Estimates, from a fitted model

Columns: ML-estimated C11 [GPa]; ML-estimated average atomic volume [Å^3]; ML-estimated polycrystalline bulk modulus [GPa]; ML-estimated Debye temperature [kelvins]; ML-estimated melting temperature [kelvins]
scandium(II) oxide (ScO) | 381 11.3 173 666 2700
CaMgGe2O5.9S0.1 | 192 11.9 106 507 1600
Cd1.035Ca0.115La1.7Sn0.15O4 | 181 15.6 119 348 1800
CsRbI2 | 25.5 48 11.7 116 850
Eu0.8Sr0.2Se | 106 30 51 225 2000
Ni0.4Ge0.6Mg | 150 17.5 74 407 1200
Ti2.33Mn0.67 | 170 15.9 119 359 1500
Sn3Sb4 | 77 30 41.4 197 640